Estimates, from a fitted model

For each compound: ML-estimated formation enthalpy [eV/atom]; ML-estimated bulk modulus [GPa]; ML-estimated shear modulus [gigapascals]
selenium monoxide (SeO): -0.55 19 10.8
LiAlSn$_2$: -0.20 43 21.5
NbGa$_{0.94}$Pd$_{1.06}$: -0.48 190 68
EuCoO$_3$: -2.42 180 85
ZrGe: -0.92 130 75
Ag$_2$SeS$_4$: -0.04 22 9.4
MnSnN2: -0.25 150 87
KNi$_2$: 0.13 65 25.6